Properties predicted by machine learning for possibly hypothetical materials

| Crystal | Space group | Functional | Formation energy [eV/atom] |
|---|---|---|---|
| Ti₄V₃SiC₅ | I-42m, tetragonal | ML-revTPSS | -0.77 |